MoSrP2H2O6 (space group R3)
functional: ML-r2SCAN with spin–orbit coupling
SOC-induced conduction-band spin splitting: 0.6 meV

LaK2As2S7 (space group P2_1/c)
functional: ML-r2SCAN with spin–orbit coupling
SOC-induced conduction-band spin splitting: 0.0 meV

HgLiNaTe2 (space group I-4m2)
functional: ML-r2SCAN with spin–orbit coupling
SOC-induced conduction-band spin splitting: 1.1 meV

ordered TiBr1.5Cl1.5 (space group P-62m)
functional: ML-r2SCAN with spin–orbit coupling
SOC-induced conduction-band spin splitting: 0.0 meV